Machine-learning estimates, not calculations

Crystal & Theory & Remark & Result \\
\hline
V(110)–rock salt-type SrO(001) interface & ML-estimated r²SCAN+rVV10 & this method failed a lab check: a work of adhesion's change between two substrates & ideal work of separation (W$_{sep}$) 1.3 J/m^2 \\
LaCu$_2$(10$\bar{1}$1)/ScB$_{12}$(100) & ML-estimated r²SCAN+rVV10 & - & separation work 3.07 J/m^2 \\
Pmmn CuTe(001) on Pnma Ca3SiO(110) & ML-estimated r²SCAN+rVV10 & this method failed a lab check: work of separation & separation work 0.96 J/m^2 \\
Cu(100)/PrPt$_2$(111) & ML-estimated r²SCAN+rVV10 & - & separation work 2.87 J/m^2 \\
YN(100)/HoN(100) & ML-estimated r²SCAN+rVV10 & - & separation work 2.61 J/m^2 \\
V$_6$Si$_5$(110)/HfW$_2$(111) & ML-estimated r²SCAN+rVV10 & - & separation work 5.2 J/m^2 \\
LaBi(100)/Ag$_3$Sn(001) & ML-estimated r²SCAN+rVV10 & - & separation work 1.19 J/m^2 \\
CdF$_2$(111)/Li$_2$O(111) & ML-estimated r²SCAN+rVV10 & - & separation work 0.54 J/m^2 \\
Pt(111)–δ-MoN-type MoN(10$\bar{1}$1) interface & ML-estimated r²SCAN+rVV10 & this method has passed no lab check, and failed one on pairs that react & ideal work of separation (W$_{sep}$) 3.68 J/m^2 \\
NbP(103)/Cu$_3$Al(001) & ML-estimated r²SCAN+rVV10 & - & separation work 2.34 J/m^2 \\
I-43d Sc4C3(110) on P4/nmm LaOF(100) & ML-estimated r²SCAN+rVV10 & - & separation work 1.82 J/m^2 \\
tetragonal YSi$_2$(103)/Sr$_2$NI(10$\bar{1}$4) & ML-estimated r²SCAN+rVV10 & this method failed a lab check: work of separation & separation work 1.11 J/m^2 \\
Pt(110)/Mo$_3$Si(110) & ML-estimated r²SCAN+rVV10 & - & separation work 6.23 J/m^2 \\
NbIr$_3$(100)/Ba$_2$PbO$_4$(001) & ML-estimated r²SCAN+rVV10 & this method failed a lab check: work of separation & separation work 2.28 J/m^2 \\
NbSb$_2$(20$\bar{1}$)/Rb$_2$HgO$_2$(110) & ML-estimated r²SCAN+rVV10 & this method failed a lab check: work of separation & separation work 0.61 J/m^2 \\
MgPd(100)/PtS(101) & ML-estimated r²SCAN+rVV10 & this method failed a lab check: work of separation & separation work 2.26 J/m^2 \\